# ML estimates for possibly hypothetical materials

Formula  Symmetry  System  Theory  Result
Ca2Pt3Cu  R-3m  (0001) surface  ML-r²SCAN  WF 2.85 eV
tetragonal Zr3Cu2Ni2Bi2Sb2  I-42m, #121  -  ML-r²SCAN  estimated band gap 0.43 eV